Surrogate-model predictions for possibly hypothetical materials (not simulated directly)

We ran ML-r²SCAN+U on trigonal CaAlVO₆ (P-31c) (T = 300 K) and found that its κ_lat without phonon-isotope scattering is 4.1 W/mK.
We ran ML-r²SCAN+rVV10 on tetragonal SrSiAs₂ (I-42d) (temperature: 300) and found that its r2SCAN-BTE orientationally averaged lattice thermal conductivity at 300 K in the isotopically pure limit is 1.17 W/mK.